Estimated by a model fitted to DFT

MgO (Fm-3m), N on O's site next to interstitial Cu by surrogate HSE06 => binding energy (positive if they attract) (N_O(-1) + Cu_i(+2) → N_O–Cu_i(+1)) 1.94 eV
GaN, pair made of a substitutional Cd impurity at the Ga site and a substitutional Hf impurity at the Ga site (Cd_Ga–Hf_Ga) by ML-predicted HSE06 => binding energy (positive if they attract) (Cd_Ga(0) + Hf_Ga(+1) → Cd_Ga–Hf_Ga(+1)) 0.17 eV
AlN, pair made of a substitutional P impurity at the Al site and Li in an interstitial position (P_Al–Li_i) by estimated HSE06 => binding energy (positive if they attract) (P_Al(-2) + Li_i(+1) → P_Al–Li_i(-1)) 2.28 eV
monoclinic HfO2 (P21/c), pair made of a substitutional In impurity at the Hf site and a substitutional Y impurity at the Hf site (In_Hf–Y_Hf) by ML-HSE06 => binding energy (positive if they attract) (In_Hf(+1) + Y_Hf(0) → In_Hf–Y_Hf(+1)) 0.99 eV
α-CaF2, pair made of a substitutional N impurity at the F site and a substitutional O impurity at the F site (N_F–O_F) by ML-HSE06 => binding energy (positive if they attract) (N_F(+3) + O_F(+1) → N_F–O_F(+4)) 0.42 eV
m-ZrO2, pair made of a substitutional Ba impurity at the Zr site and H in an interstitial position (Ba_Zr–H_i) by estimated HSE06 => binding energy (positive if they attract) (Ba_Zr(-2) + H_i(-1) → Ba_Zr–H_i(-3)) 0.13 eV
ZnSe, pair made of a substitutional Na impurity at the Zn site and the Se self-interstitial (Na_Zn–Se_i) by ML-HSE06 => binding energy (positive if they attract) (between neutral defects) 1.14 eV
rutile SnO2 (P42/mnm), Be on Sn's site next to interstitial K by surrogate HSE06 => binding energy (positive if they attract) (between neutral defects) 3.02 eV